Machine-learned estimates follow: all values approximate what the named method would give, and none is a calculation or measurement. Some random noise has been added.

Within ML-r²SCAN+rVV10, the relaxed work of separation for the Bi (0001)/Sc2O3 (110) boundary decorated with B impurities at 5.1e14 cm⁻² (remark: this method failed a lab check: a work of adhesion's change between two substrates) comes to 0.5 J m⁻².
Result for Ir (001)/YVO4 (100) with Cr at an areal density of 9.0 nm^-2 between film and substrate (remark: this method failed a lab check: a work of adhesion's change between two substrates), ML-r²SCAN+rVV10 level, interfacial work of separation (both surfaces relaxed, impurity retained by the one that binds it more strongly): 2.00 J m⁻².
Evaluating the relaxed separation energy per unit area for Ru (0001) deposited over 2.1e14 N atoms per square centimetre on YVO4 (110) (remark: this method failed a lab check: a work of adhesion's change between two substrates) with ML-r²SCAN+rVV10 gives 1.3 J m⁻².
In ML-r2SCAN, the work of adhesion (energy per area to part the interface into relaxed surfaces, leaving the impurity where the energy is lower) associated with the Fe (110)/NiGe (011) interface after the addition of 1/4 ML of C (remark: not checked against measurements) is about 2.7 J m⁻².
For the interfacial work of separation (both surfaces relaxed, impurity retained by the one that binds it more strongly) of a film of Cr (110) on Si2N2O (110) with 4.6 N atoms per square nanometre at the interface (remark: this method failed its lab check), ML-r²SCAN+rVV10 yields 1.80 J m⁻².
This section concerns the Mo (110)/KCl (001) stack with C at an areal density of 9.8 nm^-2 between the layers (remark: not checked against measurements), whose work of separation after relaxation in ML-r2SCAN is 0.0 J m⁻².
Estimated interfacial work of separation for Ag (111) on ε-TaN-structured TaN (10-11) with 11.4 atoms of Ti per square nanometre between them (remark: not checked against measurements) (ML-r2SCAN): about 2.6 J m⁻².
For the work of separation for Rh (111) deposited over Cr at 3/4 monolayer coverage on Ni2B (101) (remark: this method has passed no lab check, and failed one on pairs that react), the ML-r²SCAN+rVV10 value is about 5.2 J m⁻².
The ML-r2SCAN data give the relaxed film-substrate work of separation for the Ag (001)-on-quartz-structured SiO2 (0001) interface carrying 0.67 ML of C (remark: not checked against measurements) as 0.3 J m⁻².
ML-r2SCAN | a layer of Al3Sc (111) on a substrate of C49-structured TiSi2 (001) with 11.9 C atoms per square nanometre sandwiched between them (remark: not checked against measurements) | relaxed work of adhesion | about 1.94 J m⁻²
